A fitted model's guesses (not first-principles results):

According to ML-r2SCAN+rVV10, a film of In (001) [I4/mmm] on Zr₂InN (0001) [P6₃/mmc], coincidence cell 2 (remark: this method failed a lab check) has a work of separation of 3.00 J/m².
According to ML-r2SCAN+rVV10, a film of YP (100) [Fm3̄m] on ZnF₂ (101) [P4₂/mnm], coincidence cell 2 (remark: this method failed a lab check) has a work of separation of 1.11 J/m².
At the ML-r2SCAN+rVV10 level, a film of V₂O₅ (001) [P2₁/m] on InP (110) [F4̄3m] (remark: this method failed a lab check) shows a work of separation of 0.70 J/m².
At the ML-r2SCAN+rVV10 level, a film of Co (111) [Fm3̄m] on BaMg₂Bi₂ (0001) [P3̄m1] (remark: this method failed a lab check) shows a work of separation of 1.74 J/m².
According to ML-r2SCAN+rVV10, C2/c SrAl4O7(100) on P63/mmc Mg(0001), fit 2 (remark: this method failed a lab check) has a work of separation of 0.79 J/m².
According to ML-r2SCAN+rVV10, Fm-3m TiN(100) on Pm-3m TbMg(110) (remark: this method failed a lab check) has a work of separation of 1.92 J/m².
According to ML-r2SCAN+rVV10, Fm-3m Rh(100) on I41/a CaZnF4(112) (remark: this method failed a lab check) has a work of separation of 0.87 J/m².
According to ML-r2SCAN+rVV10, a film of Na₃OCl (110) [Pm3̄m] on Ca₂SnO₄ (101) [Pbam] (remark: this method failed a lab check) has a work of separation of 1.17 J/m².
At the ML-r2SCAN+rVV10 level, a film of Pd (111) [Fm3̄m] on GaN (101̄0) [P6₃mc] (remark: this method failed a lab check) shows a work of separation of 2.49 J/m².
According to ML-r2SCAN+rVV10, P-3m1 MgCl2(0001) on Immm Nb3B4(001) (remark: this method failed a lab check) has a work of separation of 0.58 J/m².
According to ML-r2SCAN+rVV10, a film of ZnCl₂ (010) [Pna2₁] on MoB (001) [I4₁/amd] (remark: this method failed a lab check) has a work of separation of 0.93 J/m².
According to ML-r2SCAN+rVV10, a film of PtTe₂ (0001) [P3̄m1] on PrCd (111) [Pm3̄m] (remark: this method failed a lab check) has a work of separation of 1.79 J/m².
At the ML-r2SCAN+rVV10 level, a film of MgAg (111) [Pm3̄m] on SrTiO₃ (100) [Pm3̄m] (remark: this method failed a lab check) shows a work of separation of 1.54 J/m².
According to ML-r2SCAN+rVV10, a film of LuPd (100) [Pm3̄m] on YNiBi (110) [F4̄3m] (remark: this method failed a lab check) has a work of separation of 2.37 J/m².
At the ML-r2SCAN+rVV10 level, a film of SrCl₂ (110) [Fm3̄m] on TiGe₂ (111) [Fddd] (remark: this method failed a lab check) shows a work of separation of 0.40 J/m².
At the ML-r2SCAN+rVV10 level, a film of Al₂O₃ (0001) [R3̄c] on BaO₂H₂ (001) [P2₁/c] (remark: this method failed a lab check) shows a work of separation of 1.91 J/m².
According to ML-r2SCAN+rVV10, a film of LaZn (110) [Pm3̄m] on ScNiSb (110) [F4̄3m] (remark: this method failed a lab check) has a work of separation of 2.15 J/m².
According to ML-r2SCAN+rVV10, a film of NiF₂ (100) [P4₂/mnm] on Mg₃Nb₆O₁₁ (112̄0) [P3̄m1] (remark: this method failed a lab check) has a work of separation of 1.83 J/m².
At the ML-r2SCAN+rVV10 level, a film of CsPbF₃ (110) [Pm3̄m] on Sr₂NBr (0001) [R3̄m], coincidence cell 2 (remark: this method failed a lab check) shows a work of separation of 0.36 J/m².
At the ML-r2SCAN+rVV10 level, a film of MgB₉N (0001) [R3̄m] on La₂O₂Se (0001) [P3̄m1] (remark: this method failed a lab check) shows a work of separation of 1.53 J/m².
At the ML-r2SCAN+rVV10 level, a film of RuAs₂ (010) [Pnnm] on BaTiO₃ (100) [P4mm] (remark: this method failed a lab check) shows a work of separation of 0.62 J/m².
At the ML-r2SCAN+rVV10 level, a film of Pt₆Si₅ (001) [P2₁/m] on Lu (0001) [P6₃/mmc], coincidence cell 2 (remark: this method failed a lab check) shows a work of separation of 4.26 J/m².
According to ML-r2SCAN+rVV10, a film of SrPd₅ (101̄0) [P6/mmm] on CdS (110) [F4̄3m] (remark: this method failed a lab check) has a work of separation of 1.77 J/m².
According to ML-r2SCAN+rVV10, a film of Bi₂S₃ (100) [Pnma] on AgAlTe₂ (101) [I4̄2d] (remark: this method failed a lab check) has a work of separation of 0.31 J/m².